# Predictions of a model fitted to DFT for materials that may not exist (not first-principles results)

When Sb in an hcp Co matrix (T = 700 K) is calculated with ML-DFT-r2SCAN, the ΔG_seg at grain boundaries is -0.59 eV.

We ran ML-DFT-r2SCAN on Tl in the Cu matrix (T = 750 K) and found that its ΔG_seg at grain boundaries is -0.73 eV.

When P in the Cu matrix (T = 750 K) is calculated with ML-DFT-r2SCAN, the ΔG_seg at grain boundaries is -0.84 eV.

When S in the Ru matrix (T = 600 K) is calculated with ML-DFT-r2SCAN, the ΔG_seg at grain boundaries is -1.67 eV.

When Cl in the Au matrix (T = 650 K) is calculated with ML-DFT-r2SCAN, the ΔG_seg at grain boundaries is -0.52 eV.

When Zr in the Au matrix (T = 650 K) is calculated with ML-DFT-r2SCAN, the ΔG_seg at grain boundaries is -0.19 eV.

We ran ML-DFT-r2SCAN on Sb in the Ag matrix (T = 500 K) and found that its ΔG_seg at grain boundaries is -0.18 eV.

When La in the Al matrix (T = 650 K) is calculated with ML-DFT-r2SCAN, the ΔG_seg at grain boundaries is -1.80 eV.

We ran ML-DFT-r2SCAN on H in the Cu matrix (T = 750 K) and found that its ΔG_seg at grain boundaries is -0.20 eV.

We ran ML-DFT-r2SCAN on Tl in the Ag matrix (T = 600 K) and found that its ΔG_seg at grain boundaries is -0.24 eV.

When Ta in the Ti matrix (T = 900 K) is calculated with ML-DFT-r2SCAN, the ΔG_seg at grain boundaries is -0.20 eV.

We ran ML-DFT-r2SCAN on Ir in the Ti matrix (T = 750 K) and found that its ΔG_seg at grain boundaries is -0.53 eV.

When Mg in the Ag matrix (T = 900 K) is calculated with ML-DFT-r2SCAN, the ΔG_seg at grain boundaries is -0.13 eV.

We ran ML-DFT-r2SCAN on Be in an hcp Co matrix (T = 700 K) and found that its ΔG_seg at grain boundaries is -0.28 eV.

We ran ML-DFT-r2SCAN on S in the Ta matrix (T = 400 K) and found that its ΔG_seg at grain boundaries is -2.29 eV.

When Ti in the Ru matrix (T = 400 K) is calculated with ML-DFT-r2SCAN, the ΔG_seg at grain boundaries is -0.28 eV.

We ran ML-DFT-r2SCAN on Br in the Ir matrix (T = 900 K) and found that its ΔG_seg at grain boundaries is -1.72 eV.

When Sn in the Au matrix (T = 900 K) is calculated with ML-DFT-r2SCAN, the ΔG_seg at grain boundaries is -0.31 eV.

We ran ML-DFT-r2SCAN on Re in the Ni matrix (T = 700 K) and found that its ΔG_seg at grain boundaries is -0.16 eV.

When Cl in hcp Co at 450 K is calculated with ML-DFT-r2SCAN, the ΔG_seg at grain boundaries is -1.13 eV.

When Ge in the Cu matrix (T = 450 K) is calculated with ML-DFT-r2SCAN, the ΔG_seg at grain boundaries is -0.40 eV.

We ran ML-DFT-r2SCAN on N in W at 900 K and found that its ΔG_seg at grain boundaries is -2.75 eV.

We ran ML-DFT-r2SCAN on As in the Cu matrix (T = 400 K) and found that its ΔG_seg at grain boundaries is -0.64 eV.

We ran ML-DFT-r2SCAN on Sn in the Al matrix (T = 700 K) and found that its ΔG_seg at grain boundaries is -0.66 eV.